Estimated by a model fitted to DFT

Hf0.5Zr0.5O2 in hafnia's polar orthorhombic form, with Hf and Zr in alternate (001) planes, C at a site normally held by Zr and the In_Hf substitutional defect side by side | estimated HSE06 (remark: shallow levels aren't counted) | thermodynamic 0/-1 level above the valence band: 1.16 eV
wurtzite GaN, first-neighbour pair formed by the K-on-Ga substitution and Mn at a site normally held by Ga | ML-predicted HSE06 (remark: shallow levels aren't counted) | position of the +2/+1 level above the VBM: 0.11 eV